Gd3SeO (space group P41), (112) surface by ML-r2SCAN+rVV10 => electron work function 3.06 eV
BaBiO3 (10-1) [C2/m] on a Ba3P2O8 (0001) [R-3m] substrate by ML-r2SCAN+rVV10 (remark: this method failed a lab check) => work of interfacial separation 0.64 J/m^2
KNaNb2O18Si6(100) (space group P21/c, monoclinic), from the bulk band edges by ML-HSE06 => ionization potential 8.25 eV
MgAl2O4 (100) [Fd-3m] on an InSe (0001) [R3m] substrate by ML-r2SCAN+rVV10 with HSE06 band edges => valence band offset of MgAl2O4 with respect to InSe -3.14 eV
Fe-Ga-Ge-La glass (37 at.% Ga, 15 at.% Ge and 7 at.% La, balance Fe) by ML-r2SCAN (remark: a learned potential made the glass; the modulus is about 15% above a fully relaxed glass's) => Young modulus 92 GPa
BaSe (space group F-43m, cubic) by ML-r2SCAN+rVV10 => isotopically pure average lattice thermal conductivity at 300 K (r2SCAN, BTE) 4.2 W/(m·K)
amorphous C65Ta26Co9 at 2.691 g/cm³ by ML-r2SCAN+rVV10 (remark: a learned potential made the glass) => Young modulus 311 GPa
AlAs1−xSbx (x = 0.4375)–InxAl1−xP (x = 0.6875) heterointerface grown on InP(001) by ML-HSE06+SOC (remark: this method failed a lab check) => valence band offset of AlAs0.5625Sb0.4375 with respect to In0.6875Al0.3125P 0.45 eV
Ga10PrRe2 (space group Cmcm, orthorhombic) by ML-r2SCAN, from the Fermi surface => mean intraband plasma frequency 2.22 eV
TaSi2 (10-10) [P6422] contact on AgAuF4 (112) [I4/mcm] by ML-r2SCAN+rVV10 with HSE06 band edges (remark: this method failed a lab check) => electron barrier height 0.84 eV
Hf28.6Si7.1O50.2N14.1 glass by ML-r2SCAN with HSE06's shift (remark: a learned potential made the glass; this method failed a lab check) => predicted optical band gap E_g from the Tauc plot 4.12 eV
Pd4Pt4Zn (space group I4/mmm, tetragonal) by ML-PBEsol => electron-phonon resistivity at 300 K 11.7 uOhm cm
monolayer GaTe on TiC(100) by ML-r2SCAN+rVV10 with HSE06 band edges (remark: this method failed a lab check) => electron barrier height 0.91 eV
crystalline Ta3Ir on amorphous HfO2 by ML-r2SCAN (remark: a learned potential made the glass; this method failed a lab check) => WF_eff 3.88 eV
GaLaPt2Zn (space group I-4m2, tetragonal) by ML-r2SCAN => Drude plasma frequency 5.30 eV
monolayer WSi2N4 on Sn(101) by ML-r2SCAN+rVV10 => unrelaxed interfacial cleavage energy 0.29 J/m^2
BiCuSi(010) (space group Pnma, orthorhombic) by ML-r2SCAN => surface energy γ 0.44 J/m^2
CoSn2/H-terminated diamond (111) metal-semiconductor junction by ML-r2SCAN with HSE06 band edges (remark: this method failed a lab check) => electron barrier height 4.86 eV
I222 Ag2BaSnSe4(001) on P42/mnm TiO2(100) by ML-r2SCAN+rVV10 with HSE06 band edges => valence band offset of Ag2BaSnSe4 with respect to TiO2 2.88 eV
NO3PSr2 (space group Pnma, orthorhombic), neutral V_P, in the phosphorus-rich limit by ML-r2SCAN => defect formation energy 8.93 eV
Sr2InPtO6 (space group P21/c), (010) surface by ML-r2SCAN => surface energy γ 1.25 J/m^2
AlPdSi3Zn (space group R3m, rhombohedral) by ML-r2SCAN => ΔH_f -0.13 eV atom⁻¹
monolayer WSe2 supported on NbSe2 by ML-r2SCAN+rVV10 => unrelaxed interfacial cleavage energy 0.32 J/m^2
In0.1875Al0.8125As0.75P0.25–AlAs heterointerface grown on Al0.0625Ga0.9375As0.4375P0.5625(001) by ML-HSE06+SOC (remark: this method failed a lab check) => conduction band offset of AlAs with respect to In0.1875Al0.8125As0.75P0.25 -0.01 eV